According to ML-HSE06 on a learned potential's paths, Na migration by the interstitial mechanism in Na2LiAlP2 (P21) (charge: 3, path: the easiest) has a barrier height for migration of 0.26 eV. According to ML-evGW0, hafnium germanate (HfGeO4) (P2/c) has an estimated Eg of 6.72 eV.